Estimates only: a machine-learned model predicted what each named method would give, and no value below is a calculation or measurement. Some random noise has been added.

The ML-predicted HSE06 data give the pair binding energy for neutral pair from neutral constituents (energy cost of separating the pair) for Li on Zn's site next to interstitial Ru in zinc-blende ZnSe (F-43m) as 2.5 eV.
Note on a film of Sn (100) on PtSi (111) with 7.5 atoms/nm² of chlorine at the interface (remark: this method has passed no lab check, and failed one on pairs that react): work of adhesion (energy per area to part the interface into relaxed surfaces, leaving the impurity where the energy is lower) with ML-predicted r2SCAN+rVV10 is 1.0 J/m².
ML-predicted r2SCAN puts the work of adhesion (energy per area to part the interface into relaxed surfaces, leaving the impurity where the energy is lower) for Sn (100) on SrO (110) with a sheet density of 5.4e14 phosphorus atoms per cm² trapped beneath the film (remark: not checked against measurements) at about 0.6 J/m².
For gold at an interstitial site at the Ta/Si (110) interface (remark: an idealized interface), ML-predicted r2SCAN gives the segregation energy (best interface site versus semiconductor bulk, negative values favour pile-up) as -3.2 eV.
With the ML-predicted r2SCAN+rVV10 functional, the work of separation after relaxation for Sn (100)/MoB (110) with 2.7 atoms/nm² of oxygen between film and substrate (remark: this method has passed no lab check, and failed one on pairs that react) works out to 1.54 J/m².
The ML-predicted HSE06 functional places the E_bind for neutral defects (positive means attraction) for interstitial N next to interstitial Pt in ZrSiO4 (I41/amd) at about 5.23 eV.
For the Al_{W}-Scᵢ associate in 2H-WS₂, the Eb (neutral defects, positive means attraction) at the ML-predicted HSE06 level of theory is 1.7 eV.
